Fm-3m PbTe(100) on R-3c TeO3(01-12); ML-r2SCAN+rVV10 with HSE06 band edges; valence-band edge of the film above that of the substrate 2.97 eV
Pnnm RuAs2(001) on R-3m Ge4As2Te7(0001); ML-r2SCAN+rVV10 with HSE06 band edges; valence-band edge of the film above that of the substrate -0.41 eV
I41/a NbO2(100) on Pbcm PbO(100); ML-r2SCAN+rVV10 with HSE06 band edges; valence-band edge of the film above that of the substrate 0.91 eV
Sr<sub>2</sub>GeSe<sub>4</sub>(100)/InP(110) junction; ML-r2SCAN+rVV10 with HSE06 band edges; valence-band edge of the film above that of the substrate -0.95 eV
CaSb<sub>2</sub>O<sub>6</sub>(10-12)/BaSnO<sub>3</sub>(110) junction; ML-r2SCAN+rVV10 with HSE06 band edges; valence-band edge of the film above that of the substrate -0.63 eV
SrS(100)/tetragonal ZrO<sub>2</sub>(100) junction; ML-r2SCAN+rVV10 with HSE06 band edges; valence-band edge of the film above that of the substrate 1.79 eV
Ga<sub>2</sub>AsP(001) [zincblende (100)]/trigonal SiO<sub>2</sub>(10-10) junction; ML-r2SCAN+rVV10 with HSE06 band edges; valence-band edge of the film above that of the substrate 3.50 eV
ZnSb(001)/PtSb<sub>2</sub>Te<sub>4</sub>(0001) [R-3m] junction; ML-r2SCAN+rVV10 with HSE06 band edges; valence-band edge of the film above that of the substrate 0.22 eV
tetragonal BaTiO<sub>3</sub>(110)/SrY<sub>2</sub>O<sub>4</sub>(001) junction; ML-r2SCAN+rVV10 with HSE06 band edges; valence-band edge of the film above that of the substrate -0.07 eV
GaP(100)/ZnGeN<sub>2</sub>(010) junction; ML-r2SCAN+rVV10 with HSE06 band edges; valence-band edge of the film above that of the substrate 0.98 eV
ScNiSb(110)/BaCu<sub>2</sub>O<sub>2</sub>(101) junction; ML-r2SCAN+rVV10 with HSE06 band edges; valence-band edge of the film above that of the substrate 2.13 eV
I4/mcm RbN3(112) on P42/mnm RuIn3(101); ML-r2SCAN+rVV10 with HSE06 band edges; valence-band edge of the film above that of the substrate -3.02 eV
AgBr(100)/InGa<sub>3</sub>N<sub>4</sub>(010) [wurtzite (11-20)] junction; ML-r2SCAN+rVV10 with HSE06 band edges; valence-band edge of the film above that of the substrate -0.03 eV
BaMoO<sub>4</sub>(101)/Ge<sub>4</sub>As<sub>2</sub>Te<sub>7</sub>(0001) junction; ML-r2SCAN+rVV10 with HSE06 band edges; valence-band edge of the film above that of the substrate -2.49 eV
PtAs<sub>2</sub>(100)/InP(100) junction, fit 2; ML-r2SCAN+rVV10 with HSE06 band edges; valence-band edge of the film above that of the substrate 0.47 eV
Fm-3m BaO(100) on F-43m SrSe(100); ML-r2SCAN+rVV10 with HSE06 band edges; valence-band edge of the film above that of the substrate 0.04 eV
P4/nmm LiOH(001) on I-42d SiO2(001); ML-r2SCAN+rVV10 with HSE06 band edges; valence-band edge of the film above that of the substrate 1.36 eV
R-3m RbTmS2(10-14) on P63/mmc Li3P(0001); ML-r2SCAN+rVV10 with HSE06 band edges (remark: 4f levels left out); valence-band edge of the film above that of the substrate -1.61 eV
F-43m CdTe(110) on I4mm Pb2ZrTiO6(110) [perovskite (100)]; ML-r2SCAN+rVV10 with HSE06 band edges; valence-band edge of the film above that of the substrate 1.43 eV
InN(11-20)/hexagonal CdSe(11-20) junction; ML-r2SCAN+rVV10 with HSE06 band edges; valence-band edge of the film above that of the substrate -0.20 eV
TbPO<sub>4</sub>(110)/rhombohedral BaTiO<sub>3</sub>(11-20) junction; ML-r2SCAN+rVV10 with HSE06 band edges (remark: 4f levels left out); valence-band edge of the film above that of the substrate -0.78 eV
Ba<sub>2</sub>PbO<sub>4</sub>(001)/Sr<sub>2</sub>PdO<sub>3</sub>(101) junction; ML-r2SCAN+rVV10 with HSE06 band edges; valence-band edge of the film above that of the substrate -1.03 eV
TiS<sub>2</sub>(0001)/MgGeO<sub>3</sub>(110) junction; ML-r2SCAN+rVV10 with HSE06 band edges; valence-band edge of the film above that of the substrate 1.86 eV
RbF(100)/RbF(100) junction, fit 2; ML-r2SCAN+rVV10 with HSE06 band edges; valence-band edge of the film above that of the substrate 0.05 eV